These calculated values have been blurred a little, so none is exact.

System: Sc on amorphous ZrO₂ (remark: a learned potential made the glass); functional: approximate r2SCAN meta-GGA; work of adhesion W_ad for rigid separation: about 4.91 J/m².
Approximate r2SCAN meta-GGA predicts the E_seg (relative to bulk AlN) for Cl_i at the AlN/GaN(0001) heterointerface (2.85×10¹⁴/cm²) to be -0.49 eV.
For substitutional P on the Si site adjacent to the H interstitial in 3C-SiC, the approximate HSE06 hybrid DFT metastable (+/0) CTL below the CBM is about 1.05 eV.
Going by approximate r2SCAN meta-GGA, the (5+/3+) CTL above the VBM for substitutional S on the O site adjacent to the N interstitial in monoclinic HfO₂ (P2₁/c) (remark: S_O–N_i(+5) can rearrange into a lower defect; S_O–N_i(+5) may not be converged; S_O–N_i(+3) can rearrange into a lower defect; S_O–N_i can rearrange into a lower defect; a level of S_O–N_i may be missing) should be 0.6 eV.
For the E_b (energy cost of separating the pair) for neutral pair from neutral constituents of the H interstitial adjacent to a native N interstitial in wurtzite GaN (P6₃mc), approximate HSE06 hybrid DFT yields 3.10 eV.
The short answer is that the approximate r2SCAN meta-GGA partitioning energy (bulk Ge minus bulk Si) for interstitial Cu at the Ge/Si(111) interface (1.95×10¹⁴/cm²) (remark: another sort of site lies lower) is 0.58 eV.
As for Si on Al's site in θ-Al2O3 (C2/m), the metastable (+/0) CTL above the VBM with approximate HSE06 hybrid DFT comes out at 6.25 eV.
In the case of an indium–oxygen divacancy in InGaZnO₄ (P2/m, chemically ordered alloy), the metastable (+/0) CTL below the CBM from approximate HSE06 hybrid DFT is 1.9 eV.
System: Sc in place of Ga or In at the interface of In0.25Ga0.75N on GaN(0001) (2.85×10¹⁴ per cm²) (remark: a nearly equal site gives another shift); functional: approximate HSE06 hybrid DFT; E(dopant in In₀.₂₅Ga₀.₇₅N) − E(dopant in GaN): about -0.01 eV.
For a monoclinic YNbO₄(010)/wurtzite-derived Zn₂PN₃(100) junction, approximate r2SCAN+rVV10 with HSE06 band edges gives the band offset VBM(YNbO₄) − VBM(Zn₂PN₃) as about -1.7 eV.
The approximate HSE06 hybrid DFT number for the (2-/3-) CTL above the VBM of B on Si's site next to C on O's site in alpha-quartz SiO2 (P3221) (remark: B_Si–C_O(-3) has rearranged away from the named sites; B_Si–C_O(-3) may not be converged) is 6.27 eV.
In the approximate r2SCAN meta-GGA description of interstitial Na at the Ge/Si(110) interface (1.59×10¹⁴/cm²), the interfacial segregation energy (Ge bulk reference) is 0.04 eV.
Applied to Sc in place of Al or Ga at the interface of Al0.5Ga0.5As on GaAs(001) (0.78×10¹⁴ per cm²), approximate r2SCAN meta-GGA gives the change in band lineup (Al₀.₅Ga₀.₅As minus GaAs) as about 0.01 eV.
